Estimated by a model fitted to DFT

compound; theory; remark; work of separation [J/m2]
tetragonal TiGa3 (001)/anti-ThCr2Si2-type Gd2BiO2 (001) interface; surrogate r²SCAN+rVV10; -; 2.72
orthorhombic ZrSi (001)/monoclinic Cu2SiS3 (010) interface; surrogate r²SCAN+rVV10; this method failed a lab check: work of separation; 1.88
hexagonal LaZn5 (11-21)/tetragonal CrO2 (110) interface; surrogate r²SCAN+rVV10; -; 2.35
tetragonal MnGa (001)/β-BeO2H2 (001) interface; surrogate r²SCAN+rVV10; this method failed a lab check: work of separation; 0.82
P4/mbm Hf3Si2(100) on Pm-3m YbHg(110); surrogate r²SCAN+rVV10; -; 2.26
hexagonal Ti2GaC (0001)/trigonal SrSb2O6 (11-20) interface; surrogate r²SCAN+rVV10; this method failed a lab check: work of separation; 5.2
tetragonal ZrS (001)/rhombohedral Ge4As2Te7 (0001) interface; surrogate r²SCAN+rVV10; this method failed a lab check: work of separation; 0.52
fcc Ag (100)/body-centered tetragonal In (110) interface; surrogate r²SCAN+rVV10; -; 1.7